{"compound": "a-Ni-W-Cu (37 at.% W and 14 at.% Cu, balance Ni)", "method": "ML-r²SCAN", "remark": "a learned potential made the glass", "density (d) [g/cc]": 14.0}
{"compound": "LiNb3O8", "space_group": "No. 15", "method": "ML-DD-r2SCANH with spin-orbit coupling", "predicted band gap [eV]": 5.1}